Surrogate-model predictions

| Crystal | Method | Ideal work of separation [J m-2] |
|---|---|---|
| P-3m1 CaZn2As2(10-11) on Fm-3m NaBr(100) | ML-estimated r²SCAN+rVV10 | 0.39 |